Estimated by a model fitted to DFT

crystal  functional  remark  work of separation [J/m²]
Immm LiC(011) on R-3m BaGeF6(10-10)  ML-estimated r2SCAN+rVV10  -  0.36
Cmcm ZrSi$_{2}$(010)/P4/mbm RbAlF$_{4}$(100) stack  ML-estimated r2SCAN+rVV10  this method failed a lab check: work of separation  0.83
I4$_{1}$/a SrMoO$_{4}$(001)/Pm$\bar{3}$m Sr$_{3}$BiN(110) stack  ML-estimated r2SCAN+rVV10  -  0.65
Fm$\bar{3}$m Ac(111)/Fm$\bar{3}$m Co$_{2}$MnAl(111) stack  ML-estimated r2SCAN+rVV10  -  3.39
Fm$\bar{3}$m Th(100)/Fm$\bar{3}$m GdSb(100) stack  ML-estimated r2SCAN+rVV10  -  2.48
R$\bar{3}$m Ti$_{5}$Al$_{2}$C$_{3}$(0001)/Pna2$_{1}$ MgGeN$_{2}$(010) stack  ML-estimated r2SCAN+rVV10  this method failed a lab check: work of separation  3.12
P$\bar{4}$m2 AlGaAs$_{2}$(100) [zincblende (110)]/F$\bar{4}$3m CdS(110) stack  ML-estimated r2SCAN+rVV10  -  1.62
P$\bar{3}$m1 Ti$_{2}$O(0001)/Pnma Ba$_{3}$GeO(010) stack  ML-estimated r2SCAN+rVV10  this method failed a lab check: work of separation  1.47
Pbam Ru$_{5}$Si$_{3}$(100)/P6$_{3}$/mmc Ta$_{4}$AlC$_{3}$(0001) stack  ML-estimated r2SCAN+rVV10  -  5.06
P4/mbm V3B2(110) on Fm-3m ThO2(111)  ML-estimated r2SCAN+rVV10  this method failed a lab check: work of separation  1.89
Im$\bar{3}$m Mo(100)/Fm$\bar{3}$m SrSe(100) stack  ML-estimated r2SCAN+rVV10  this method failed a lab check: work of separation  1.27
P6$_{3}$mc InN(11$\bar{2}$0)/Pnma YCuS$_{2}$(100) stack  ML-estimated r2SCAN+rVV10  -  1.06
Fd-3m HfMo2(110) on Fd-3m La2Zr2O7(110)  ML-estimated r2SCAN+rVV10  this method failed a lab check: work of separation  1.49
4H SiC(10$\bar{1}$0)/P6$_{3}$/mmc LiO(10$\bar{1}$0) stack  ML-estimated r2SCAN+rVV10  -  1.27
Pnma SrNbO$_{3}$(010)/C2/m BiSe$_{2}$(100) stack  ML-estimated r2SCAN+rVV10  this method failed a lab check: work of separation  1.85
C2/m TiO(20-1) on R-3m GaGeTe(0001)  ML-estimated r2SCAN+rVV10  this method failed a lab check: work of separation  0.79